Surrogate-model predictions

We ran ML-r2SCAN on Cu(Sc) diffusing via V(Sc) in the -4 charge state in Sc2O3 (bixbyite) and found that its migration barrier is 2.2 eV.

We ran ML-HSE06 on migration of interstitial Hf in SiC in P63mc (4H, charge +2) and found that its energy barrier for diffusion (excluding formation) is 2.34 eV.

We ran estimated HSE06 on the first-neighbour pair formed by As substituting for Se and Zn on the W sublattice in 2H-WSe2 (remark: shallow levels aren't counted) and found that its transition level above valence band (-1/-2) is 0.94 eV.

When a nearest-neighbor pair of a K atom at an interstitial site and Mg in place of one Al atom in α-Al2O3 is calculated with estimated HSE06, the binding energy of the neutral pair is 8 eV.